Properties predicted by machine learning for real and hypothetical materials (not simulated directly):

According to ML-HSE, the (100) surface plane of Ba2Nb2Zn2O9 (barium niobium zinc oxide) [I-4] (from the bulk band edges) has an ionization potential of 7.42 eV. At the ML-r²SCAN level, the (10-1) surface plane of BaSr3Cu2H10 (barium strontium copper hydride) [C2/m] (from the bulk band edges) shows an ionization potential of 3.80 eV. At the ML-r²SCAN level, the (1-11) surface plane of Bi2MnScO6 (bismuth manganese scandium oxide) [P-1] (from the bulk band edges) shows an ionization potential of 5.07 eV. At the ML-r²SCAN level, the (110) surface plane of Ba5Ta2O10 (barium tantalum oxide) [Cmc2_1] (from the bulk band edges) shows an ionization potential of 3.90 eV.